Approximate values from a learned model for possibly hypothetical materials (not calculations).

When the ScAs/ZnO(000-1) contact is calculated with ML-r2SCAN with HSE06 band edges (remark: this method failed a lab check), the electron barrier is 0.24 eV.

When the Nb3In/AlGaAs2(001) contact is calculated with ML-r2SCAN with HSE06 band edges (remark: this method failed a lab check), the electron barrier is 0.84 eV.

We ran ML-r2SCAN with HSE06 band edges on ScGe on InGaAs2(001) (remark: this method failed a lab check) and found that its electron barrier is -0.28 eV.

When the ZrPd3/diamond(111) contact is calculated with ML-r2SCAN with HSE06 band edges (remark: this method failed a lab check), the electron barrier is 4.21 eV.

When the Pd3P/GaN(000-1) contact is calculated with ML-r2SCAN with HSE06 band edges (remark: this method failed a lab check), the electron barrier is 1.61 eV.

We ran ML-r2SCAN with HSE06 band edges on NbCr2 on AlN(10-10) (remark: this method failed a lab check) and found that its electron barrier is 2.50 eV.

We ran ML-r2SCAN with HSE06 band edges on TaIr on c-BN(001) (remark: this method failed a lab check) and found that its electron barrier is 3.33 eV.

We ran ML-r2SCAN with HSE06 band edges on V3Sn on Si(001), with segregated C (remark: this method failed a lab check) and found that its electron barrier is 0.47 eV.

When the NbB/O-terminated diamond(111) contact is calculated with ML-r2SCAN with HSE06 band edges (remark: this method failed a lab check), the electron barrier is 3.35 eV.

When the TiPt3/InGaAs2(110) contact is calculated with ML-r2SCAN with HSE06 band edges (remark: this method failed a lab check), the electron barrier is -0.07 eV.

We ran ML-r2SCAN with HSE06 band edges on the Zr3Si2/GaN(000-1) contact (remark: this method failed a lab check) and found that its electron barrier is 0.76 eV.

We ran ML-r2SCAN with HSE06 band edges on the Sc5Si3/InAs(110) contact (remark: this method failed a lab check) and found that its electron barrier is -0.52 eV.

When the YGa6/6H-SiC(000-1) contact is calculated with ML-r2SCAN with HSE06 band edges (remark: this method failed a lab check), the electron barrier is 2.24 eV.

We ran ML-r2SCAN with HSE06 band edges on MgB2 on Si(001), with segregated H (remark: this method failed a lab check) and found that its electron barrier is 0.42 eV.

We ran ML-r2SCAN with HSE06 band edges on LaPt5 on ZnS(110) (remark: this method failed a lab check) and found that its electron barrier is 1.57 eV.

We ran ML-r2SCAN with HSE06 band edges on the ZrZn2/AlAs(110) contact (remark: this method failed a lab check) and found that its electron barrier is 0.70 eV.

When the Ru/6H-SiC(000-1) contact is calculated with ML-r2SCAN with HSE06 band edges (remark: this method failed a lab check), the electron barrier is 1.06 eV.

When the MgB2/ZnO(000-1) contact is calculated with ML-r2SCAN with HSE06 band edges (remark: this method failed a lab check), the electron barrier is -0.09 eV.

When Pt3In on Ge(111) is calculated with ML-r2SCAN with HSE06 band edges (remark: this method failed a lab check), the electron barrier is 0.73 eV.

When the WB2/Si(111) contact is calculated with ML-r2SCAN with HSE06 band edges (remark: this method failed a lab check), the electron barrier is 0.59 eV.

We ran ML-r2SCAN with HSE06 band edges on the HfMo2/InP(001) contact (remark: this method failed a lab check) and found that its electron barrier is 0.31 eV.

We ran ML-r2SCAN with HSE06 band edges on Nb2AlC on AlGaN2(0001) (remark: this method failed a lab check) and found that its electron barrier is 1.63 eV.

When the Rh2Si/4H-SiC(0001) contact is calculated with ML-r2SCAN with HSE06 band edges (remark: this method failed a lab check), the electron barrier is 1.46 eV.

When PtSi on 3C-SiC(001) is calculated with ML-r2SCAN with HSE06 band edges (remark: this method failed a lab check), the electron barrier is 0.60 eV.

When the VNi2/H-terminated diamond(001) contact is calculated with ML-r2SCAN with HSE06 band edges (remark: this method failed a lab check), the electron barrier is 4.74 eV.

When the Cu2As/InGaP2(001) contact is calculated with ML-r2SCAN with HSE06 band edges (remark: this method failed a lab check), the electron barrier is 0.92 eV.

When TiAl on SiGe(001) is calculated with ML-r2SCAN with HSE06 band edges (remark: this method failed a lab check), the electron barrier is 0.48 eV.

When the VNi2Ga/Ga2AsSb(001) contact is calculated with ML-r2SCAN with HSE06 band edges (remark: this method failed a lab check), the electron barrier is 0.03 eV.

When Ti5Ge3 on β-Ga2O3(100) is calculated with ML-r2SCAN with HSE06 band edges (remark: this method failed a lab check), the electron barrier is 0.16 eV.

We ran ML-r2SCAN with HSE06 band edges on the Mo3Si/AlGaN2(000-1) contact (remark: this method failed a lab check) and found that its electron barrier is 1.54 eV.

We ran ML-r2SCAN with HSE06 band edges on the Zr5Pb3/ZnS(001) contact (remark: this method failed a lab check) and found that its electron barrier is 0.90 eV.

We ran ML-r2SCAN with HSE06 band edges on the HfGa2/AlN(0001) contact (remark: this method failed a lab check) and found that its electron barrier is 2.49 eV.